crystal, theory, remark, valence offset (film less substrate) [eV]
Fm-3m ThO2(110) on Pm-3m Sr3BiN(110), ML-r2SCAN+rVV10 with HSE06 band edges, -, -4.3
"R-3 MgPdF6(0001) on R-3m RbPrSe2(10-14), fit 3", ML-r2SCAN+rVV10 with HSE06 band edges, 4f levels left out, -3.5